A fitted model's guesses for materials that may not exist (not calculations).

## Ca3(BO3)As (#194)
ML-r²SCAN results
summed IR intensity ΣI_IR: 6371 km/mol

## ErFe22Sn2Ge6 (R-3)
ML-r²SCAN results
imaginary dielectric function ε_2 (interband only) at 0.5 eV: 80